Surrogate-model predictions

surrogate r2SCAN run on GaAs, 0 state of vacancy-mediated C_As (V_As partner), zinc-blende finished: migration barrier = 2.54 eV
ML-predicted HSE06 run on TiO2 (P42/mnm), +3 state of interstitial Sb, rutile finished: diffusion barrier = 1.47 eV